Properties predicted by machine learning for materials that may not exist (not calculations):

compound & symmetry & method & result \\
\hline
Mg4MnIn3O12 & P-1 & ML-DFT (r2SCAN) & largest atom-resolved magnetic moment 2.59 μ_B \\
GaAs/Si0.03125Ge0.96875 on MgS(110) & - & ML-HSE06+SOC & predicted band gap Eg of GaAs 1.25 eV \\
Rb2IrBr2F4 & P-6 & ML-r²SCAN+rVV10 shifted to the HSE06 gap & birefringence at 589 nm 0.29 \\
Sc3LaRh & C2/m & ML-DFT (r2SCAN) & lowest principal unscreened plasma frequency 1.69 eV \\